ML-r²SCAN+rVV10 gives SnO2-Al2O3-SiO2 glass (18.4 mol% SiO2 and 14.9 mol% Al2O3, balance SnO2) (remark: a learned potential made the glass) a mass density (ρ) of 5.20 g cm⁻³.